Properties predicted by machine learning for known or invented materials (not first-principles results)

When Ti7Cr6(0001) (R-3m) is calculated with ML-RPBE, the adsorption energy of OH by RPBE is -2.1 eV. When La3SbO7(101) (Cmcm) is calculated with an ML model of the study of adsorption in HSE06+D4 (starting from r²SCAN's structures), the adsorption energy of O by HSE06+D4 is 1.8 eV. We ran ML-RPBE on ZnGa2P2S(100) (Pmn21) and found that its adsorption energy of O by RPBE is 1.0 eV. When calcium metasilicate(100) (I41/a) is calculated with ML-RPBE, the adsorption energy of N by RPBE is 2.1 eV. We ran ML-r2SCAN meta-GGA on Ti2Cr3Sn(10-10) (P63/mmc) and found that its adsorption energy of N by r2SCAN is -3.0 eV. When FeIr2PtTe6(0001) (P-31m) is calculated with ML-RPBE, the adsorption energy of H by RPBE is 0.1 eV. We ran ML-r2SCAN meta-GGA on BaCuIn3(131) (Cmmm) and found that its adsorption energy of S by r2SCAN is -1.8 eV. When SrAg6(201) (P4/nbm) is calculated with ML-r2SCAN meta-GGA, the adsorption energy of CO by r2SCAN is -0.6 eV. We ran an ML model of the study of adsorption in HSE06+D4 (starting from r²SCAN's structures) on the (111) surface of Be2N3 (C2/m) and found that its adsorption energy of O by HSE06+D4 is 0.9 eV. We ran ML-RPBE on UZnSn(10-10) (P-31m) and found that its adsorption energy of H by RPBE is -0.2 eV. We ran ML-r2SCAN meta-GGA on Ta2Cr3B4(100) (P21/c) and found that its adsorption energy of C by r2SCAN is 1.1 eV. We ran ML-r2SCAN meta-GGA on the (001) surface of Mg13Mn15Be3Os2 (Cm) and found that its adsorption energy of OH by r2SCAN is -1.9 eV. We ran ML-r2SCAN meta-GGA on La5Ir2Pt2(131) (Cmce) and found that its adsorption energy of C by r2SCAN is 2.3 eV. We ran ML-RPBE on Th2NbIr(110) (Fm-3m) and found that its adsorption energy of CO by RPBE is -2.2 eV. When HfNb3S6(0001) (P6322) is calculated with an ML model of the study of adsorption in HSE06 (starting from r²SCAN's structures), the adsorption energy of H by HSE06 is -0.7 eV. We ran ML-RPBE on the (010) surface of CoMg2 (Fddd) and found that its adsorption energy of S by RPBE is -2.1 eV. We ran ML-RPBE on ThCo2Ge2(103) (I4/mmm) and found that its adsorption energy of CO by RPBE is -1.3 eV. We ran ML-r2SCAN meta-GGA on the (211) surface of NaNi6Pd3O9 (Pm-3n) and found that its adsorption energy of H by r2SCAN is -1.2 eV. We ran ML-RPBE on the (110) surface of AgBe2GaS4 (Pmn21) and found that its adsorption energy of H by RPBE is 1.5 eV. When Ti5Pd5Se4S(101) (Pnma) is calculated with an ML model of the study of adsorption in HSE06 (starting from r²SCAN's structures), the adsorption energy of Cl by HSE06 is -1.9 eV. We ran ML-RPBE on Co2PdGa3(111) (P4/mmm) and found that its adsorption energy of H by RPBE is -0.2 eV. We ran an ML model of the study of adsorption in HSE06+D4 (starting from r²SCAN+rVV10's structures) on BaZnS2(001) (P-4m2) and found that its adsorption energy of O by HSE06+D4 is 1.7 eV. When Er2ZnIr3(10-12) (P63/mmc) is calculated with ML-RPBE, the adsorption energy of O by RPBE is -1.1 eV. When the (33-1) surface of CsTlCuVTe4 (Cc) is calculated with an ML model of the study of adsorption in HSE06 (starting from r²SCAN's structures), the adsorption energy of H by HSE06 is 0.2 eV.